# Learned estimates of DFT results for known or invented materials (not simulated directly)

1. a-Si₀.₆₃Zr₀.₂Ca₀.₀₉Al₀.₀₈O₁.₁₈₁N₀.₄₅₉: ML-r2SCAN (remark: a learned potential made the glass) static dielectric constant 9.3
2. a-(In₂O₃)₀.₅₆(Al₂O₃)₀.₂₇₅(ZnO)₀.₁₆₅: ML-r2SCAN (remark: a learned potential made the glass) static dielectric constant 13.6
3. a-(In₂O₃)₀.₂₅(ZnO)₀.₄₂₅(SnO₂)₀.₃₂₅: ML-r2SCAN (remark: a learned potential made the glass) static dielectric constant 15.3
4. amorphous Ta58Sc23Se19 oxide: ML-r2SCAN (remark: a learned potential made the glass) static dielectric constant 16.8
5. a-Si₀.₉₃La₀.₀₇O₀.₃₄₂N₁.₀₈₂: ML-r2SCAN (remark: a learned potential made the glass) static dielectric constant 9.2
6. amorphous H47Si31Ge22 oxide: ML-r2SCAN (remark: a learned potential made the glass) static dielectric constant 4.83
7. amorphous Al47Si30Sr23 oxynitride with 11% N: ML-r2SCAN (remark: a learned potential made the glass) static dielectric constant 8.5
8. a-AlO₀.₃₀₉N₀.₇₉₄: ML-r2SCAN (remark: a learned potential made the glass) static dielectric constant 9.9
9. amorphous Sb8Ge13S68Te11: ML-r2SCAN (remark: a learned potential made the glass) static dielectric constant 9.6
10. a-As₃Sb₄₃Se₅₄ (at.%): ML-r2SCAN (remark: a learned potential made the glass) static dielectric constant 27.9
11. a-(Ta₂O₅)₀.₂₆₁(HfO₂)₀.₅₀₇(Al₂O₃)₀.₂₃₁: ML-r2SCAN (remark: a learned potential made the glass) static dielectric constant 15.3
12. a-Sb₄₅Te₃₁Se₂₄ (at.%): ML-r2SCAN (remark: a learned potential made the glass) static dielectric constant 41.1